* amorphous HfZrO4 on Si: ML-r2SCAN with hybrid band edges (remark: a learned potential made the glass; this method failed a lab check) electron injection barrier 1.26 eV
* amorphous Nb2Sr2O7 on monolayer MoSe2: ML-r2SCAN with hybrid band edges (remark: a learned potential made the glass; this method failed a lab check) electron injection barrier 2.21 eV
* a-Sn₀.₉Gd₀.₁O₁.₉₅/4H-SiC gate stack: ML-r2SCAN with hybrid band edges (remark: a learned potential made the glass; this method failed a lab check) electron injection barrier -1.85 eV
* a-Sc₀.₆Zr₀.₄O₁.₇/4H-SiC gate stack: ML-r2SCAN with hybrid band edges (remark: a learned potential made the glass; this method failed a lab check) electron injection barrier 0.46 eV
* a-Zr₀.₉Zn₀.₁S₁.₉/gallium nitride gate stack: ML-r2SCAN with hybrid band edges (remark: a learned potential made the glass; this method failed a lab check) electron injection barrier 0.71 eV
* amorphous Ta0.8Ge0.2O2.4 on SiGe3: ML-r2SCAN with hybrid band edges (remark: a learned potential made the glass; this method failed a lab check) electron injection barrier 1.32 eV
* a-La₀.₉Sr₀.₁O₁.₄₅/4H-SiC gate stack: ML-r2SCAN with hybrid band edges (remark: a learned potential made the glass; this method failed a lab check) electron injection barrier -0.06 eV
* amorphous Ti2Ga2O7 on Ge7Sn: ML-r2SCAN with hybrid band edges (remark: a learned potential made the glass; this method failed a lab check) electron injection barrier 1.80 eV
* a-Ti₀.₇Er₀.₃O₁.₅₉N₀.₁₈/gallium nitride gate stack: ML-r2SCAN with hybrid band edges (remark: a learned potential made the glass; this method failed a lab check; 4f levels left out) electron injection barrier 0.62 eV
* a-Ta₀.₇Sr₀.₃O₂.₀₅/gallium nitride gate stack: ML-r2SCAN with hybrid band edges (remark: a learned potential made the glass; this method failed a lab check) electron injection barrier 1.72 eV
* a-Hf₀.₉Si₀.₁O₂/4H-SiC gate stack: ML-r2SCAN with hybrid band edges (remark: a learned potential made the glass; this method failed a lab check) electron injection barrier 1.08 eV
* a-Dy₂Cu₂O₅/gallium nitride gate stack: ML-r2SCAN with hybrid band edges (remark: a learned potential made the glass; this method failed a lab check; 4f levels left out) electron injection barrier 0.69 eV